compound; space group; theory; predicted band gap [eV]
Am1 K1 N1 Na1 O5; P4/nmm, tetragonal; ML-r2SCAN meta-GGA; 0.64